# Properties predicted by machine learning for real and hypothetical materials

Compound & Symmetry & System & Method & Remark & Result \\
\hline
($\bar{1}$12) Rb$_{4}$AlIn$_{3}$Po$_{6}$S$_{2}$ surface & P1 & - & ML-r²SCAN+rVV10 & - & IP 4.54 eV \\
Y2O3 & P21/c & O migration by the vacancy mechanism, charge: -2, path: the easiest & ML-r²SCAN on a learned potential's paths & - & E$_{m}$ 0.68 eV \\
Zr$_{6}$Bi$_{2}$W$_{3}$C$_{5}$ & P2/m & - & ML-r2SCAN & - & electrical resistivity at 300 K 36.4 μΩ cm \\
PdTe$_{2}$/1L-PtTe$_{2}$ junction & - & - & ML-r²SCAN+rVV10 & - & ideal work of separation (unrelaxed) 0.43 J m⁻² \\
Y$_{2}$RhPtGa$_{4}$ & Amm2 & - & ML-r2SCAN & - & formation enthalpy -0.93 eV/atom \\
(112) Zn$_{2}$TiSnO$_{6}$ surface & P2$_{1}$/c & - & ML-r2SCAN & - & IP 6.96 eV \\
amorphous Te$_{24.1}$K$_{14.1}$Ba$_{3.3}$O$_{58.5}$ & - & - & ML-r²SCAN with HSE06's shift & a learned potential made the glass; this method failed a lab check & estimated optical band gap (Tauc) 3.71 eV \\
Hf$_{0.9}$Si$_{0.1}$O$_{1.45}$N$_{0.36}$ on a GaN substrate & - & - & ML-r²SCAN with hybrid band edges & a learned potential made the glass; this method failed a lab check & CBO (barrier for electrons) 1.54 eV \\
amorphous Sb61Se39 & - & - & ML-r2SCAN & a learned potential made the glass & low-frequency dielectric constant 38.8 \\
AuZn (100)/LaCd (100) interface & - & - & ML-r²SCAN+rVV10 & this method failed a lab check & ideal work of separation 3.07 J m⁻² \\
amorphous HfSbS (atomic ratio Hf:Sb:S = 38:23:39) & - & - & ML-r2SCAN & a learned potential made the glass & low-frequency dielectric constant 22.5 \\
Na$_{2}$MgGeTe$_{2}$S$_{2}$ & Fmm2 & - & ML-r²SCANh & - & static ε$_{r}$ 10.3 \\